# Properties predicted by machine learning for materials that may not exist (not simulated directly)

amorphous Ga17Ge29Se33Te21 by ML-r2SCAN+rVV10 (remark: a learned potential made the glass) → modulus of elasticity in tension 30.5 GPa